Estimates for ideal, clean interfaces

Task: estimate the estimated r2SCAN+rVV10 result for Nb₃Au (100) on Sr₃SnO (110).
Answer: interfacial work of separation 1.5 J/m2

Q: What does estimated r2SCAN+rVV10 give for Fd-3m LaRu2(111) on P-3m1 MgI2(0001) (remark: this method failed a lab check: work of separation)?
A: The interfacial work of separation is 0.48 J/m2.

Q: What does estimated r2SCAN+rVV10 give for Hf₃AlN (021) on monoclinic HfZrO₄ (001) [ferroelectric hafnia (100)] (remark: this method failed a lab check: work of separation)?
A: The interfacial work of separation is 2.36 J/m2.

Q: What does estimated r2SCAN+rVV10 give for YB₆ (111) on Hf (0001)?
A: The interfacial work of separation is 3.8 J/m2.